# Properties predicted by machine learning for materials that may not exist (not simulated directly)

Al0.73Bi0.27O1.39N0.073 glass
functional: ML-r2SCAN with HSE06's shift
remark: a learned potential made the glass; this method failed a lab check
predicted Tauc optical gap: 3.9 eV

amorphous Nb45W29La14Zr12 oxide
functional: ML-r2SCAN with HSE06's shift
remark: a learned potential made the glass; this method failed a lab check
predicted Tauc optical gap: 4.2 eV

78.7Nb2O5·14.8TiO2·6.5In2O3 glass
functional: ML-r2SCAN with HSE06's shift
remark: a learned potential made the glass; this method failed a lab check
predicted Tauc optical gap: 4.1 eV

Ge72Si12As16 glass
functional: ML-r2SCAN with HSE06's shift
remark: a learned potential made the glass; this method failed a lab check
predicted Tauc optical gap: 0.6 eV

30.6La2O3·50.7TiO2·18.7Ta2O5 glass
functional: ML-r2SCAN with HSE06's shift
remark: a learned potential made the glass; this method failed a lab check
predicted Tauc optical gap: 4.6 eV

Ge3Sb10Se85S2 glass
functional: ML-r2SCAN with HSE06's shift
remark: a learned potential made the glass; this method failed a lab check
predicted Tauc optical gap: 1.3 eV

amorphous Al76N24 oxynitride with 19% N
functional: ML-r2SCAN with HSE06's shift
remark: a learned potential made the glass; this method failed a lab check
predicted Tauc optical gap: 4.5 eV

59.2HfO2·27.5Ga2O3·13.4Bi2O3 glass
functional: ML-r2SCAN with HSE06's shift
remark: a learned potential made the glass; this method failed a lab check
predicted Tauc optical gap: 4.1 eV

Si0.74Ba0.2Ca0.06O1.353N0.258 glass
functional: ML-r2SCAN with HSE06's shift
remark: a learned potential made the glass; this method failed a lab check
predicted Tauc optical gap: 5.5 eV

amorphous Zr50B50 oxynitride with 24% N
functional: ML-r2SCAN with HSE06's shift
remark: a learned potential made the glass; this method failed a lab check
predicted Tauc optical gap: 4.0 eV

amorphous Sb37Si22Se41
functional: ML-r2SCAN with HSE06's shift
remark: a learned potential made the glass; this method failed a lab check
predicted Tauc optical gap: 0.9 eV

57PbO·14Nb2O5·26.7ZrO2·2.3Bi2O3 glass
functional: ML-r2SCAN with HSE06's shift
remark: a learned potential made the glass; this method failed a lab check
predicted Tauc optical gap: 3.4 eV

Al0.64Si0.24Ca0.12O0.796N0.509 glass
functional: ML-r2SCAN with HSE06's shift
remark: a learned potential made the glass; this method failed a lab check
predicted Tauc optical gap: 4.8 eV

amorphous Si22In3Te50Se25
functional: ML-r2SCAN with HSE06's shift
remark: a learned potential made the glass; this method failed a lab check
predicted Tauc optical gap: 1.1 eV

amorphous Al73B27 oxynitride with 21% N
functional: ML-r2SCAN with HSE06's shift
remark: a learned potential made the glass; this method failed a lab check
predicted Tauc optical gap: 5.4 eV

amorphous Ge63In13Si12Zn12 oxide
functional: ML-r2SCAN with HSE06's shift
remark: a learned potential made the glass; this method failed a lab check
predicted Tauc optical gap: 3.9 eV